Surrogate-model predictions

ML-predicted r2SCAN+rVV10 predicts that P-3m1 Pr2O3 (0001)/Fddd Ag2SeO4 (001) has an ideal work of separation of 1.4 J/m^2. ML-predicted r2SCAN+rVV10 predicts that Pnma PtSi (101)/I4/mmm In (001) has an ideal work of separation of 2 J/m^2. ML-predicted r2SCAN+rVV10 gives Fm-3m PtIn2 (111)/C2/m Zn2V2O7 (110) (remark: this method failed a lab check: work of separation) an ideal work of separation of 0.8 J/m^2. ML-predicted r2SCAN+rVV10 gives Cmcm ZrGe2 (010)/P42/mnm MoO2 (001) an ideal work of separation of 2.4 J/m^2. ML-predicted r2SCAN+rVV10 gives I4/mmm Ba2PbO4 (110)/P6/mmm Li3N (10-10) an ideal work of separation of 1.3 J/m^2. ML-predicted r2SCAN+rVV10 gives P-4m2 InGaP2(001) [zincblende (100)] on Fm-3m LiH(100) an ideal work of separation of 0.6 J/m^2. ML-predicted r2SCAN+rVV10 predicts that Pnnm PtGe2 (110)/Pm-3m YPd3 (110) has an ideal work of separation of 3.1 J/m^2. ML-predicted r2SCAN+rVV10 gives P21/m TaSe3 (001)/Fm-3m Rb2O (110) (remark: this method failed a lab check: work of separation) an ideal work of separation of 1.1 J/m^2. ML-predicted r2SCAN+rVV10 predicts that P63/mmc Ti (10-11)/Pnma SrCO3 (001) (remark: this method failed a lab check: work of separation) has an ideal work of separation of 1.6 J/m^2. ML-predicted r2SCAN+rVV10 gives Fd-3m HfMo2 (111)/Fm-3m SnTe (111) (remark: this method failed a lab check: work of separation) an ideal work of separation of 2.7 J/m^2. ML-predicted r2SCAN+rVV10 predicts that Fm-3m Ac (111)/Cmcm Pd3Te2 (110) has an ideal work of separation of 2.7 J/m^2. ML-predicted r2SCAN+rVV10 gives P63/mmc Ru(0001) on R-3m TlBiS2(10-11) (remark: this method failed a lab check: work of separation) an ideal work of separation of 2 J/m^2.